Surrogate-model predictions

| formula | symmetry | case | functional | remark | result |
|---|---|---|---|---|---|
| MgO | Fm-3m | Hf on Mg's site next to Li on Mg's site | ML-predicted HSE06 | shallow levels aren't counted | +1/0 level relative to the VBM 5.72 eV |
| TiO2 | - | Co in interstitial configuration carrying total charge +2, anatase | ML-r2SCAN | - | kinetic barrier to long-range diffusion 0.78 eV |
| hexagonal La2O3 | - | first-neighbour pair formed by interstitial H and the Mn_i defect | ML-predicted HSE06 | - | binding energy with pair and constituents neutral 2.41 eV |
| NiSi | Pnma | La_Ni–V_Ni complex, orthorhombic | estimated r2SCAN | - | activation energy for migration 2.6 eV |
| rutile GeO2 | - | nearest-neighbor pair of Zr in place of one Ge atom and Si at a Ge site | ML-HSE06 | - | neutral-state association energy 0.08 eV |
| Al2O3 | - | interstitial Ru atom with charge 0, corundum | ML-predicted r2SCAN | - | migration barrier 2.14 eV |
| wurtzite AlN | - | 1NN complex of a single Mo atom replacing Al with substitutional Te on the N site | ML-HSE06 | - | binding energy of the complex formed via Mo_Al(0) + Te_N(+1) → Mo_Al–Te_N(+1) 0.93 eV |
| HfSiO4 | I41/amd | Lu atom at an interstitial site in the +1 charge state, zircon-type | surrogate r2SCAN | - | diffusion barrier 0.54 eV |
| HfZrO4 | Pc | 1NN complex of Be occupying one Hf site with the Ga-on-Hf substitution, an ordered alloy | surrogate HSE06 | - | defect-pair binding energy for Be_Hf(-2) + Ga_Hf(-1) → Be_Hf–Ga_Hf(-3) 0.05 eV |
| SnO2 | - | As in interstitial configuration, q = -1, rutile | ML-HSE06 | - | migration barrier 0.78 eV |
| Ge-I | - | Be on Ge's site next to a vacancy of Ge | estimated HSE06 | shallow levels aren't counted | -1/-2 ionization level above the VBM 0.31 eV |
| wurtzite GaN | P63mc | Cl_N-In_Ga complex | surrogate HSE06 | shallow levels aren't counted | transition level below conduction band (+2/0) 0.31 eV |